Rough figures, taken from calculations and perturbed at random

According to approximate HSE06, the Sn_Hf-Y_Hf pair in monoclinic HfO2 has a +1/0 level relative to the VBM of -0.1 eV.
At the approximate HSE06 level, a complex of Ge replacing an Al atom and a Zn_Al substitution in α-Al2O3 (R-3c) shows a neutral binding energy of 5.14 eV.
At the approximate HSE06 level, a nearest-neighbor pair of Hf on the Ga site and F replacing an O atom in monoclinic Ga2O3 shows a neutral-state association energy of -0.31 eV.
At the approximate HSE06 level, carbon substituting for nitrogen next to scandium in place of one aluminum atom in w-AlN (remark: C_N–Sc_Al(+4) may not be converged; C_N(+5) may not be converged) shows an equilibrium binding energy at the valence band's top of 0.7 eV.
At the approximate HSE06 level, substitutional C on the O site and Si at a site normally held by Hf side by side in Hf0.5Zr0.5O2 in hafnia's polar orthorhombic form, with Hf and Zr in alternate (001) planes (remark: the host may rearrange around C_O–Si_Hf(+6); C_O–Si_Hf(+6) may not be converged) shows a +6/+4 charge-state transition energy above the VBM of 1.91 eV.
At the approximate HSE06 level, the C_Si-S_C pair in 4H-SiC (remark: C_Si–S_C can rearrange into a lower defect) shows a neutral binding energy of 2.05 eV.